Surrogate-model predictions

formula, theory, remark, interfacial work of separation [J/m2]
R-3m Ba2NF(10-14) on P-1 CaGe2O5(010), ML-estimated r²SCAN+rVV10, -, 0.82
rhombohedral Pt3Te4(0001)/rhombohedral Al2O3(0001) junction, ML-estimated r²SCAN+rVV10, this method failed a lab check: work of separation, 0.49
face-centered cubic Au(111)/chalcopyrite CuInTe2(110) junction, ML-estimated r²SCAN+rVV10, this method failed a lab check: work of separation, 1.07
hexagonal close-packed Os(0001)/monoclinic InTaO4(010) junction, ML-estimated r²SCAN+rVV10, this method failed a lab check: work of separation, 1.8
NaCl-type KH(100)/chalcopyrite CaGeN2(001) junction, ML-estimated r²SCAN+rVV10, -, 1.08
cubic LaRu2(110)/tetragonal AlGaAs2(100) [zincblende (110)] junction, ML-estimated r²SCAN+rVV10, this method failed a lab check: work of separation, 2.43
I41/amd ThSiO4(110) on Pna21 ZnSiN2(100), ML-estimated r²SCAN+rVV10, -, 1.3
rhombohedral PdCoO2(0001)/tetragonal LuPO4(110) junction, ML-estimated r²SCAN+rVV10, this method failed a lab check: work of separation, 1.66